Machine-learning estimates for known or invented materials

Task: estimate the ML-r2SCAN+rVV10 result for P-31m BaSb2O6(10-11) on a R3m GeTe(11-20) substrate (remark: this method failed a lab check).
Answer: work of separation per unit area 0.7 J m⁻²

Task: estimate the ML-r2SCAN+rVV10 with HSE06 band edges result for Fm-3m Ag(110) on a P4/mmm K2PdCl4(001) substrate (remark: this method failed a lab check).
Answer: electron Schottky barrier 0.6 eV

Task: estimate the ML-HSE06 result for the Mg3Cu2GeO6 (001) surface (space group C2/m) (from the bulk band edges).
Answer: ionisation energy 5.0 eV

Q: What does ML-r2SCAN+rVV10 give for the LiGaO2(100)–Al(001) interface (remark: this method failed a lab check)?
A: The interface separation energy is 2.0 J m⁻².

Q: What does ML-r2SCAN give for Si0.75H0.25 glass (density 2.107 g/cm³) (remark: a learned potential made the glass)?
A: The static dielectric constant is 13.

Q: What does ML-r2SCAN with HSE06 band edges give for V2Ga5/SiGe(110) (remark: this method failed a lab check)?
A: The electron Schottky barrier is 0.7 eV.

Q: What does ML-HSE06 give for CdTeO2F2 (space group P2/c)?
A: The estimated band-gap energy is 4.9 eV.

Q: What does ML-HSE06 give for the PdCa5O6 (100) surface (space group C2/m) (from the bulk band edges)?
A: The ionisation energy is 4.5 eV.

Q: What does ML-r2SCAN give for the AuMn2Ge (111) surface (space group P4/mmm)?
A: The workfunction is 4.4 eV.

Task: estimate the ML-r2SCAN result for Al3Au on amorphous HfO2 (remark: a learned potential made the glass).
Answer: unrelaxed work of adhesion 2.1 J m⁻²

Q: What does ML-r2SCAN+rVV10 give for Fm-3m Cu(100) on Cmcm Ca3VN3(001) (remark: this method failed a lab check)?
A: The work of separation per unit area is 1.7 J m⁻².

Task: estimate the ML-r2SCAN result for ScPt/ZnO(0001).
Answer: interfacial energy -3.5 J m⁻²

Q: What does ML-r2SCAN give for Tc2NbCo (space group Fm-3m)?
A: The modulus of rigidity is 89 GPa.

Task: estimate the ML-HSE06 result for interstitial H in SrTiSiO5 (space group C2/c) (remark: further charges may be stable).
Answer: (+1/0) donor level above the valence band 3.9 eV

Q: What does ML-r2SCAN give for Pt9AlScZrCa3 (space group Cmmm)?
A: The modulus of rigidity is 56 GPa.

Task: estimate the ML-r2SCAN+rVV10 with HSE06 band edges result for Fm-3m Ag(100) on a P-3m1 MgAl2C2(10-11) substrate (remark: this method failed a lab check).
Answer: electron Schottky barrier 1.7 eV